{"compound": "monoclinic LaCuSe2", "space_group": "P2_1/c, #14", "method": "ML-HSEsol", "remark": "without LO-TO splitting", "highest Γ-point phonon frequency [cm^-1]": 205}
{"compound": "(111) cubic FeMo4 surface", "space_group": "Pm-3m, #221", "method": "ML-r²SCAN", "vacuum work function [eV]": 4.18}
{"compound": "(001) monoclinic Sc5Ga4As3Ru6Rh4 surface", "space_group": "P2_1, #4", "method": "ML-r2SCAN+rVV10", "surface energy σ [J/m²]": 2.03}
{"compound": "Pt4AgZn", "space_group": "Cm", "system": "(001) surface", "method": "ML-RPBE", "RPBE adsorption energy of OOH [eV]": 3.99}
{"compound": "monoclinic CaCrBr3Cl2", "space_group": "Cm, #8", "method": "ML-HSE06, on the structure from r2SCAN", "optical permittivity ε_opt": 3.39}
{"compound": "Ge30.2Ti5.4Mg2.7O37.7N24.1 glass", "method": "an ML model of a learned potential", "dens. [g/cm^3]": 3.94}
{"compound": "β-In0.25Ga1.75O3/β-Al1.25In0.25Ga0.5O3 on β-Al0.25Ga1.75O3(010)", "method": "an ML model of a dielectric-dependent hybrid + SOC", "remark": "this method failed a lab check", "valence band step from β-Al1.25In0.25Ga0.5O3 to β-In0.25Ga1.75O3 [eV]": 0.11}
{"compound": "antiperovskite Co3ZnC", "system": "paired Co-on-Zn and Zn-on-Co antisites, charge: 0", "method": "ML-r²SCAN", "swap energy ΔE_swap for two nearby atoms [eV]": 1.58}
{"compound": "silicon-selenium glass (46 at.% Si and 54 at.% Se)", "method": "ML-r2SCAN+D3", "remark": "a learned potential made the glass", "estimated band gap Eg excluding band-tail states [eV]": 2.04}
{"compound": "Ta2Ag21Bi9O8", "space_group": "Cmm2", "method": "ML-r²SCAN", "incompressibility [GPa]": 72}
{"compound": "single-layer GaSe contacted by Y (0001)", "method": "ML-r2SCAN+rVV10 with HSE06 band edges", "remark": "this method failed a lab check", "Schottky barrier to the conduction band [eV]": 1.60}
{"compound": "single-layer ZrS2 contacted by Hf (0001)", "method": "ML-r2SCAN+rVV10", "energy per unit area to separate the interface into unrelaxed slabs [J/m²]": 3.24}
{"compound": "SrHfO3/SrHf0.5Sn0.5O3 heterojunction grown on AgNbO3(001)", "method": "an ML model of a dielectric-dependent hybrid + SOC", "remark": "this method failed a lab check", "conduction band step from SrHfO3 to SrHf0.5Sn0.5O3 [eV]": 0.43}
{"compound": "V in an hcp Co matrix (T = 500 K)", "method": "ML-r²SCAN", "segregation free energy at grain boundaries (ΔF_seg) [eV]": -0.17}
{"compound": "cubic YN (100)/orthorhombic MgB7 (001) interface", "method": "ML-r2SCAN+rVV10 with HSE06 band edges", "valence band step from MgB7 to YN [eV]": -0.15}
{"compound": "HgCd3Te4", "space_group": "I-42m", "system": "Cd vacancy, in the growth that favours it most", "method": "ML-r2SCAN+rVV10 with HSE06 band edges", "remark": "further charges may be stable", "defect formation energy E^f for a mid-gap Fermi level [eV]": 1.11}
{"compound": "SiO2/HfO2 (amorphous, oxide dipole layer with Ti/La = 75/25)", "method": "ML-r²SCAN", "remark": "a learned potential made the glass; this method failed a lab check; the HfO2 is largely crystalline", "threshold voltage shift ΔVth [V]": -0.219}
{"compound": "orthorhombic Zn2SnO4", "space_group": "Imma, #74", "system": "point defect Al_i", "method": "an ML model of the study of a defect (r2SCAN, against HSE06's band edges)", "remark": "further charges may be stable", "defect formation energy (DFE) with EF at the center of the band gap, under defect-favoring growth conditions [eV]": -0.12}
{"compound": "(110) cubic USn12 surface", "space_group": "Fm-3m, #225", "method": "ML-r²SCAN", "surface energy σ [J/m²]": 0.59}
{"compound": "Ti2Fe3GeSb4", "space_group": "P-4m2", "method": "ML-r²SCAN", "estimated band-gap energy [eV]": 0.00}
{"compound": "Ti4CoSn", "space_group": "Pbam", "method": "ML-r²SCAN", "incompressibility [GPa]": 126}
{"compound": "orthorhombic Fe4Ni7Ga", "space_group": "Pmmm, #47", "method": "ML-r²SCAN", "estimated band-gap energy [eV]": 0.00}
{"compound": "(100) orthorhombic La3Ni3Cu surface", "space_group": "Cmcm, #63", "method": "ML-r²SCAN", "vacuum work function [eV]": 2.63}
{"compound": "AlSb/In0.625Al0.375As0.8125Sb0.1875 heterojunction grown on InP(001)", "method": "ML-HSE06 + SOC", "remark": "this method failed a lab check", "conduction band step from AlSb to In0.625Al0.375As0.8125Sb0.1875 [eV]": -0.53}
{"compound": "(001) orthorhombic Sc5PSe4 surface", "space_group": "Immm, #71", "method": "ML-r²SCAN", "vacuum work function [eV]": 2.97}
{"compound": "germanium-antimony-sulfur glass (19 at.% Ge, 27 at.% Sb and 54 at.% S)", "method": "ML-r2SCAN+D3", "remark": "a learned potential made the glass", "formation energy E_f [eV atom⁻¹]": -0.18}
{"compound": "Fm-3m Al(111) on P4/mmm BaNb7O9(001), fit 2", "method": "ML-r2SCAN+rVV10", "remark": "this method failed a lab check", "work of separation [J/m²]": 1.06}
{"compound": "amorphous S87Sr13 oxide", "method": "an ML model of a learned potential", "dens. [g/cm^3]": 3.09}
{"compound": "BaZrO3/PbSnO3 on SrZr0.75Sn0.25O3(001)", "method": "an ML model of a dielectric-dependent hybrid + SOC", "remark": "this method failed a lab check", "conduction band step from BaZrO3 to PbSnO3 [eV]": -1.44}
{"compound": "(01-12) rhombohedral Y2Ru3Ir surface", "space_group": "R-3m, #166", "method": "ML-r²SCAN", "vacuum work function [eV]": 3.67}
{"compound": "trigonal Ca2SnSe3", "space_group": "P-3m1, #164", "method": "ML-HSE06+D3", "formation energy [eV atom⁻¹]": -1.62}
{"compound": "rhombohedral Zn3BiInO6", "space_group": "R3m, #160", "method": "ML-r2SCAN+U", "electron band mass [mₑ]": 0.49}